Estimates for ideal, clean interfaces

CaNb2O4(100) [Pbcm] on top of gallium arsenide (100) [F-43m] / surrogate r²SCAN+rVV10 / work per unit area to separate the interface into two free surfaces 1.29 J m-2
holmium monotelluride (100) [Fm-3m] on top of V2GaC(10-10) [P63/mmc] / surrogate r²SCAN+rVV10 / work per unit area to separate the interface into two free surfaces 1.26 J m-2